Rb$_{3}$MgBr$_{5}$ in C2/c / ML-r2SCAN+rVV10 (remark: without LO-TO splitting) / maximum zone-center phonon frequency (no LO-TO splitting): 294 1/cm
K$_{9}$Ce$_{3}$Np$_{6}$TlS$_{19}$ in C2/m / ML-HSEsol / high-frequency relative permittivity: 5.03
K$_{2}$LiSbS$_{4}$ in Pnnm / ML-r2SCAN and r2SCAN+rVV10 / static relative permittivity: 8.0
Ag$_{2}$HfTeO$_{6}$ in R$\bar{3}$ / ML-r2SCAN meta-GGA / electron effective mass: 0.37 m₀
In0.25Ga0.75As0.1875Sb0.8125/InP0.5625Sb0.4375 on InAs(001) / ML-HSE06 + SOC (remark: this method failed a lab check) / VBO (In$_{0.25}$Ga$_{0.75}$As$_{0.1875}$Sb$_{0.8125}$ relative to InP$_{0.5625}$Sb$_{0.4375}$): 0.32 eV
Mg$_{2}$Ru$_{5}$As$_{4}$ in Pbam, neutral vacancy on the magnesium sublattice, Mg-rich growth conditions / ML-r2SCAN meta-GGA / formation enthalpy: 1.83 eV
InSeBr in P21/c / ML-r2SCAN and r2SCAN+rVV10 / static relative permittivity: 9.7
a-WAlNb (atomic ratio W:Al:Nb = 72:17:11) / ML-r2SCAN meta-GGA (remark: a learned potential made the glass) / formation energy per atom: 0.28 eV/atom
Ba$_{2}$SbO$_{2}$SCl in P2$_{1}$/m / ML-r2SCAN+rVV10 / electron effective mass: 0.98 m₀
non-crystalline GeAsTe (atomic ratio Ge:As:Te = 19:39:42) / ML-r2SCAN+rVV10 (remark: a learned potential made the glass) / formation energy per atom: 0.09 eV/atom
arsenic(01$\bar{1}$2)/ML zirconium triselenide contact / ML-r2SCAN+rVV10 / energy per unit area to separate the interface into unrelaxed slabs: 0.42 J m-2
non-crystalline YSiSe (atomic ratio Y:Si:Se = 29:20:51) / ML-r2SCAN with HSE06's shift (remark: a learned potential made the glass; this method failed a lab check) / estimated E$_{g}$ (Tauc): 2.29 eV
LaTaO$_{4}$ in P2$_{1}$, (100) facet / ML-r2SCAN meta-GGA / ionization potential (IP): 6.38 eV
nickel monoaluminide (110) [Pm$\bar{3}$m] contact to indium nitride (11$\bar{2}$0) [P6$_{3}$mc] / ML-r2SCAN+rVV10 with HSE06 band edges (remark: this method failed a lab check) / E$_{c}$ − E$_{F}$ at the interface: -0.77 eV
non-crystalline SiBC:H (62 at.% Si, 6 at.% B, 17 at.% C and 15 at.% H, density 1.908 g/cm³) / ML-r2SCAN+rVV10 (remark: a learned potential made the glass) / Young's modulus (Y): 80 GPa
CoCr2SnO6 in P-6 / ML-r2SCAN+U / hole effective mass: 6.8 m₀
Ba$_{2}$VWO$_{6}$ in Fm$\bar{3}$m, carbon dopant on an oxygen site / ML-HSE06 hybrid DFT (remark: further charges may be stable) / (+1/0) level relative to the valence band maximum: 0.50 eV
largely disordered RuTa gate on silica / ML-r2SCAN meta-GGA (remark: a learned potential made the glass; this method failed a lab check) / effective workfunction Φ$_{eff}$: 4.08 eV
ZrGe$_{2}$O$_{6}$ in C2/c / ML-r2SCAN meta-GGA / static relative permittivity: 9.5
LiMnAgAl in F-43m, (331) surface / ML-r2SCAN meta-GGA / surface formation energy: 1.23 J m-2
fcc Sn, rhodium dissolved at low concentration / ML-r2SCAN meta-GGA / solution energy relative to the elemental solute: -0.33 eV
Ge$_{7}$Si$_{9}$ in Pm, selenium dopant on a germanium site, at the chemical potential limit most favorable to the defect / ML-r2SCAN with HSE06 band edges (remark: further charges may be stable) / E$_{form}$ (E$_{F}$ at midgap): 2.08 eV
MgSn2O5 in Cmcm, Mg on Sn's site / ML-DD-RSH-CAM (remark: further charges may be stable) / (0/−1) level relative to the valence band maximum: 2.83 eV
Na2TcPb2IO12 in P-1 / ML-HSE06 hybrid DFT / high-frequency relative permittivity: 3.95
crystalline Os3W on amorphous Al2O3 with 2 O/nm² between them / ML-r2SCAN meta-GGA (remark: a learned potential made the glass; this method failed a lab check) / effective workfunction Φ$_{eff}$: 4.89 eV
Ba$_{4}$Ce$_{3}$O$_{10}$ in I4/mmm / ML-r2SCAN meta-GGA / formation enthalpy: -3.35 eV/atom
Mn$_{4}$RuGa$_{5}$ in P4/m / ML-r2SCAN meta-GGA / plasma energy: 3.18 eV
Sc2CuS in P-6m2, (20-21) surface / ML-r2SCAN+rVV10 / surface formation energy: 1.23 J m-2
Cs$_{3}$RbNp$_{2}$Se$_{6}$ in C2/m / ML-r2SCAN+rVV10 (remark: without LO-TO splitting) / maximum zone-center phonon frequency (no LO-TO splitting): 188 1/cm
Ti$_{2}$AlC on 3C-SiC(001) / ML-r2SCAN with HSE06 band edges (remark: this method failed a lab check) / E$_{c}$ − E$_{F}$ at the interface: 0.20 eV
Zr$_{3}$NiC$_{4}$ in Immm / ML-r2SCAN meta-GGA / ρ(300 K): 31.9 μΩ·cm
non-crystalline GaSiTeSe (atomic ratio Ga:Si:Te:Se = 21:21:5:53) / ML-r2SCAN meta-GGA (remark: a learned potential made the glass) / ε$_{s}$: 9.5